To the reader: each result here is what a machine-learned model estimates the named functional would give, not a calculation or measurement. Some random noise has been added.

The segregation energy (negative when the best interface site is more stable than a site inside the semiconductor) that ML-predicted DFT-r2SCAN assigns to a substitutional P atom at the interface of SiGe(110) with an overlayer of Nb (bcc) (remark: an idealized interface) is -1.2 eV.
Density functional theory with ML-predicted DFT-r2SCAN puts the segregation energy for an interface between TiB (relaxed from COD 9008946) and Si(110) containing the Co interstitial (remark: an idealized interface) at -2.30 eV.
The table lists the ML-predicted DFT-r2SCAN dopant segregation energy for Bi on the Ge sublattice where Na meets Ge(110) (remark: an idealized interface) as -1.6 eV.
Evaluating the segregation energy (final minus initial energy as the dopant leaves the semiconductor interior for the best interface site) for an extra H atom between lattice sites located at the SiGe(001)/NiSi2 boundary (remark: an idealized interface) with ML-predicted DFT-r2SCAN gives about -1.24 eV.
Checked the ML-predicted DFT-r2SCAN segregation energy (dopant energy at the best interface site minus that inside the semiconductor) for B at a site normally held by Ge at the junction of YGa6 and Ge(001) (remark: an idealized interface) and got about -0.4 eV.
The ML-predicted DFT-r2SCAN prediction for the bulk-to-interface transfer energy (dopant energy at the best interface site minus that in the semiconductor) of substitutional N at the boundary between Si(111) and a film of YCu2 (remark: an idealized interface) is -2.38 eV.
For the NbN/Si(001) heterointerface hosting a single C atom replacing Si (remark: an idealized interface), the bulk-to-interface transfer energy (dopant energy at the best interface site minus that in the semiconductor) expected from ML-predicted DFT-r2SCAN is -0.4 eV.
Density functional theory with ML-predicted DFT-r2SCAN puts the interface segregation energy (lowest-energy interface site minus semiconductor bulk site) for one Zn atom in place of a host Ge atom at the boundary between Ge(111) and a film of Yb (remark: an idealized interface) at -1.0 eV.
